Crystal, Space group, System, Method, Remark, Result
PdSr, "Pnma, orthorhombic", (001) slab, ML-r2SCAN, -, work function 2.7 eV
"SiO2-Y2O3-Al2O3 glass (24.3 mol% Y2O3 and 14.6 mol% Al2O3, balance SiO2)", -, -, ML-r2SCAN, a learned potential made the glass, formation energy -3.3 eV/atom
Ca2Pd3ZrAs4, "P-4m2, tetragonal", -, ML-HSE06, -, estimated band gap 0.0 eV
Rb2C6O4Br2·2H2O, "P21/c, monoclinic", -, ML-HSE06, -, electronic permittivity 3.0
Ga2PtAu3Sn4, "P-62m, hexagonal", -, ML-r2SCAN, -, plasma frequency 5.3 eV
Nb2S5, "P321, trigonal", (03-32) slab, ML-r²SCAN+rVV10, -, surface energy 0.2 J/m²
crystalline Ta3Ni on top of a-HfO2, -, -, ML-r2SCAN, a learned potential made the glass; this method failed a lab check, effective work function 3.8 eV
PtZr(PO4)2, C2/m, "Pt and Zr on each other's sites, charge: 0", ML-r²SCAN+U, -, energy to exchange two nearby atoms 2.7 eV
Y4Al3, "P6/mmm, hexagonal", -, "ML-r²SCAN, from the Fermi surface", -, mean plasma frequency 3.4 eV
Si, "Im-3m, cubic", dilute Ta solute, ML-r2SCAN, -, heat of solution from its element 1.1 eV
C22H24O8, Amm2, C on H's site, ML-HSE06, further charges may be stable, transition level above valence band (+1/0) 1.4 eV
LaPd4In4, "P63/mmc, hexagonal", (0001) slab, "ML-BEEF-vdW, on RPBE's structures", -, adsorption energy of S by BEEF-vdW -1.6 eV
Ba2Mg(BO3)2, "R-3m, rhombohedral", Zn on the B site, ML-r²SCAN with HSE06 band edges, further charges may be stable, transition level above valence band (0/-1) 1.5 eV
Al4Fe2Si9Ir6S17, "R-3, rhombohedral", missing S atom, ML-r²SCAN with HSE06 band edges, further charges may be stable, transition level above valence band (0/-1) 1.5 eV
Mn15Ga6Cu5Sb2Ir4, P4/mmm, -, ML-r2SCAN, -, plasma frequency 2.9 eV
amorphous Si18Te75Se7, -, -, ML-r²SCAN+rVV10, a learned potential made the glass, formation energy 0.0 eV/atom